## Mg3Zn2In2 [Cmmm]
ML-DFT-r2SCAN results
bulk modulus: 51.2 GPa